Estimates from a network trained on simulations for real and hypothetical materials

Compound; Theory; Remark; Electron Schottky barrier [eV]
monolayer Sb2Te3 on Zr(0001); ML-r²SCAN+rVV10 with HSE06 band edges; this method failed a lab check; -0.14
single-layer PtSe2 supported on Au(111); ML-r²SCAN+rVV10 with HSE06 band edges; this method failed a lab check; 0.80
single-layer HfS2 supported on Al(110); ML-r²SCAN+rVV10 with HSE06 band edges; this method failed a lab check; 0.26
single-layer GaTe supported on MoSi2(110); ML-r²SCAN+rVV10 with HSE06 band edges; this method failed a lab check; 0.49
single-layer PtTe2 supported on Sb(01-12); ML-r²SCAN+rVV10 with HSE06 band edges; this method failed a lab check; 0.56
single-layer BiOBr supported on Pd(111); ML-r²SCAN+rVV10 with HSE06 band edges; this method failed a lab check; -0.18
single-layer PtTe2 supported on TiTe2; ML-r²SCAN+rVV10 with HSE06 band edges; this method failed a lab check; 0.84
single-layer MoTe2 supported on CoSi2(111); ML-r²SCAN+rVV10 with HSE06 band edges; this method failed a lab check; 1.08
monolayer GaS on ZrSiTe; ML-r²SCAN+rVV10 with HSE06 band edges; this method failed a lab check; 1.33
single-layer SnSe supported on Au(110); ML-r²SCAN+rVV10 with HSE06 band edges; this method failed a lab check; 0.79
single-layer WSe2 supported on Ni(111); ML-r²SCAN+rVV10 with HSE06 band edges; this method failed a lab check; 0.83
monolayer WSSe (S side down) on Rh(100); ML-r²SCAN+rVV10 with HSE06 band edges; this method failed a lab check; 0.80